Approximate values: calculated results with some random noise added.

The predicted unrelaxed work of adhesion for 1L-PtSe<sub>2</sub> contacted by aluminum(111), using approximate r2SCAN+rVV10, is 0.93 J/m².
The approximate r2SCAN prediction for the transition level ε(-1/-2) measured from the VBM of a vacancy of N next to interstitial H in wurtzite AlN (P63mc) is about 4.6 eV.
If you need the impurity energy at the interface relative to the Si interior for interstitial fluorine at the interface of germanium grown on (110)-oriented silicon (1.59 x 10^14 cm^-2), approximate r2SCAN gives 0.1 eV.
The approximate HSE06 transition level ε(0/-2) measured from the VBM for Al on Hf's site next to Sc on Hf's site in monoclinic HfO2 (P21/c) (remark: the host may rearrange around Al_Hf–Sc_Hf(0)) is 1.84 eV.
With exchange and correlation described by approximate HSE06, the impurity transfer energy from bulk GaAs to bulk In<sub>0.5</sub>Ga<sub>0.5</sub>P for a substitutional N impurity (As or P site) at the In<sub>0.5</sub>Ga<sub>0.5</sub>P/GaAs(001) interface (1.56 x 10^14 cm^-2) is about -0.19 eV.
